Surrogate-model predictions

Formula	Symmetry	System	Theory	Remark	Result
4H-carborundum	P6_3mc, no. 186	arsenic-selenium pair (As(C)–Se(C))	surrogate HSE06	-	E_bind for (As(C)–Se(C))^{+1} formed from As(C)^{+1} + Se(C)^{0} (energy cost of separating the pair) -0.08 eV
ferroelectric orthorhombic hafnium(IV) oxide	-	nitrogen-vacancy pair (N(O)–V(O))	ML-estimated HSE06	-	E_bind for neutral pair from neutral constituents (energy cost of separating the pair) 2.37 eV
indium gallium zinc oxide	P2/m, no. 10	beryllium-iron pair (Be(Ga)–Fe(In)), ordered alloy	ML-HSE06	shallow levels aren't counted	charge-state transition level (+1/+2) referenced to the VBM 0.02 eV
disilicon dinitride oxide	Cmc2_1, no. 36	carbon-magnesium pair (C(N)–Mg(Si))	ML-HSE06	-	E_bind for n-type limit, EF = Ec (energy cost of separating the pair) -2.05 eV
hafnium(IV) silicate	I4_1/amd, no. 141	potassium-sodium pair (K(Hf)–Na(i))	surrogate HSE06	-	E_bind for (K(Hf)–Na(i))^{-4} formed from K(Hf)^{-3} + Na(i)^{-1} (energy cost of separating the pair) -0.19 eV
zinc-blende GaAs	F-43m	Re on Ga's site next to Zr on Ga's site	estimated HSE06	shallow levels aren't counted	charge-state transition level (0/+1) referenced to the VBM 1.01 eV
anatase titanium(IV) oxide	I4_1/amd, no. 141	carbon-hydrogen pair (C(O)–H(i))	estimated HSE06	-	E_bind for (C(O)–H(i))^{+3} formed from C(O)^{+2} + H(i)^{+1} (energy cost of separating the pair) 0.47 eV
carbon	Fd-3m, no. 227	magnesium-oxygen pair (Mg(C)–O(i))	estimated HSE06	-	E_bind for (Mg(C)–O(i))^{-1} formed from Mg(C)^{-1} + O(i)^{0} (energy cost of separating the pair) 2.94 eV